Machine-learning estimates for materials that may not exist

Formula & Space group & Case & Method & Surface energy [J/m^2] \\
\hline
KSiTe$_{2}$ & Fmm2 & (102)-oriented surface & ML-r2SCAN+rVV10 & 0.25 \\
Ba$_{2}$Sc$_{9}$Bi$_{7}$Sb$_{6}$O$_{5}$ & Pm$\bar{3}$m & (100)-oriented surface & ML-r2SCAN+rVV10 & 0.65 \\